Estimates only: a machine-learned model predicted what each named method would give, and no value below is a calculation or measurement. Some random noise has been added.

Question: For an extra Cu atom between lattice sites bound to a vacancy decorated with three Al on adjacent substitutional sites in Si (Fd-3m), what is the attachment energy (one extra neutral interstitial joining a neutral cluster, positive if bound) in ML-predicted HSE06? Answer: 2.2 eV.
Q: What is the ML-predicted HSE06 trapping energy (energy released when the neutral cluster binds one more neutral interstitial) for the complex formed when Fe at an interstitial site joins a vacancy with three Be on neighbouring lattice sites in germanium? A: 1.7 eV.
The value we adopt for the ML-predicted HSE06 pair binding energy (energy of the isolated neutral defects minus that of the neutral pair) of an interstitial Ag atom with an extra Cu atom between lattice sites as its nearest neighbour in germanium is 0.46 eV.
The short answer is that the ML-predicted HSE06 binding energy (drop in energy from two distant neutral defects to one neutral pair) for the nearest-neighbour pair of Br on the Si sublattice and Al at an interstitial site in SiGe (F-43m) is 2.9 eV.
For the total complex binding energy (summed formation energies of the neutral constituents minus that of the neutral cluster) for the dopant-decorated vacancy Be3V in silicon, the ML-predicted HSE06 value is about 4.49 eV.
For SiGe (F-43m) containing Br substituting for Ge and Zr at a site normally held by Ge as nearest neighbours, the defect-pair binding energy (all species neutral, positive for attraction) at the ML-predicted HSE06 level of theory is about 1.3 eV.
Turning to SiGe (F-43m) with the Cr-on-Ge substitution sitting right next to the Be-on-Ge substitution, the ML-predicted HSE06 binding energy (separated minus paired, all defects neutral) amounts to 0.6 eV.
Estimated incremental interstitial binding energy for the vacancy-dopant cluster GaV in Si after capturing the N_i defect (remark: all defects neutral) (ML-predicted HSE06): about 4.9 eV.
The ML-predicted HSE06 result for the pair dissociation energy (energy needed to split the neutral pair into isolated neutral defects) of a complex of a single Te atom replacing Si and B at an interstitial site at nearest-neighbour separation in silicon is about 1.4 eV.
